A fitted model's guesses for possibly hypothetical materials (not simulated directly)

an ML model of the study of a defect (r2SCAN, against HSE06's band edges) gives H_i in ZnIr2S4 (space group Pnma) (remark: further charges may be stable) a formation energy of the defect with the Fermi level at mid-gap, under growth conditions that favour it of 1.8 eV.
an ML model of the study of a defect (r2SCAN+rVV10, against HSE06's band edges) gives Zr on Sb's site in Sb4Se3S3 (space group Pmc21) (remark: further charges may be stable) a formation energy of the defect with the Fermi level at mid-gap, under growth conditions that favour it of 0.7 eV.